Every entry in this file is a machine-learned estimate of what the listed functional would return, not a calculated or measured result. Some random noise has been added.

Note that the ML-r2SCAN meta-GGA bulk-to-interface segregation energy for the HfN (rock salt)/Ge(110) interface with zinc on the Ge sublattice (remark: an idealized interface) is -0.09 eV.
The ML-r2SCAN+rVV10 prediction for the film-substrate work of separation (including relaxation, with the impurity remaining on the surface where it is more stable) of Fe(110) deposited over 11.7 atoms of phosphorus per square nanometre on Pd-terminated PdCoO₂(0001) (remark: this method has passed no lab check, and failed one on pairs that react) is about 5.0 J/m2.
Applied to a nearest-neighbor N_i–Fe_Zr pair in monoclinic ZrO2 (P2_1/c, monoclinic), ML-HSE06 hybrid DFT gives the binding energy (positive if they attract) (between neutral defects) as about 2.21 eV.
The table lists the ML-r2SCAN meta-GGA interfacial segregation energy for interstitial palladium where a-Dy₀.₆Hf₀.₄O₁.₇ meets SiGe₃(001) (remark: an idealized interface; a learned potential made the glass) as -2.2 eV.
The ML-r2SCAN+rVV10 data give the film-substrate work of separation (including relaxation, with the impurity remaining on the surface where it is more stable) for the Cu(111)/baddeleyite-structured HfO₂(111) junction incorporating a sheet density of 1.0e15 hydrogen atoms per cm² (remark: this method failed a lab check: a work of adhesion's change between two substrates) as 0.5 J/m2.
Using ML-HSE06 hybrid DFT, we find that the binding energy of the complex (neutral pair from neutral constituents, energy cost of separating the pair) for the Si–Co complex (SiZr–CoZr) in ordered Hf₀.₅Zr₀.₅O₂ (Pc, atomically ordered alloy) is 1.08 eV.
Using ML-HSE06 hybrid DFT, we find that the association energy for neutral pair from neutral constituents (energy released on pairing) for the Mo_i–Li_i complex in silicon-I is about 1.1 eV.
Question: For the fluorine interstitial attached to the vacancy-centred Te3V cluster in germanium (remark: all defects neutral), what is the interstitial-to-cluster binding energy in ML-HSE06 hybrid DFT? Answer: about 1.78 eV.
For Ru(0001) bonded to PdCoO₂(01-12) with a sheet density of 1.0e15 carbon atoms per cm² in between (remark: this method has passed no lab check, and failed one on pairs that react), the ML-r2SCAN+rVV10 relaxed separation work is 3.0 J/m2.
Based on ML-r2SCAN+rVV10, the work of adhesion (energy per area to part the interface into relaxed surfaces, leaving the impurity where the energy is lower) for the Pt(001)/Re-terminated ReB₂(0001) interface after the addition of 6.9e14 carbon atoms per square centimetre (remark: this method has passed no lab check, and failed one on pairs that react) is estimated at 4.4 J/m2.
The ML-HSE06 hybrid DFT number for the overall cluster binding energy (all species neutral, positive when more stable than the fully separated parts) of a vacancy with three Zn and one Mg on neighbouring lattice sites in silicon-I is 6.4 eV.
The ML-r2SCAN meta-GGA number for the relaxed separation work of an overlayer of Sb(0001) on NiSi(111) with hydrogen at 7.0 atoms per nm² at the buried interface (remark: not checked against measurements) is about 0.5 J/m2.
For a system consisting of vanadium on Si's site next to Zn on Si's site in diamond cubic Si (Fd-3m), the ML-HSE06 hybrid DFT complex binding energy for neutral pair from neutral constituents (positive = bound) is 1.52 eV.
Within ML-HSE06 hybrid DFT, the pairing energy for neutral pair from neutral constituents (positive = bound) for substitutional manganese on the germanium site adjacent to a boron interstitial in zinc blende GeSi (an ordered alloy) comes to about 3.72 eV.
The entry for a vacancy of Si next to interstitial Pd in diamond cubic Si (Fd-3m) records the ML-HSE06 hybrid DFT binding energy Eb for neutral defects (isolated defects minus complex) as 3.5 eV.
